Estimated by a model fitted to DFT

Mn on Hf's site next to Sn on Hf's site in HfO2 (Pca21) was studied in ML-predicted HSE, where its E_bind (> 0 is attractive) for EF = Ev + Eg/2 equals 0.11 eV.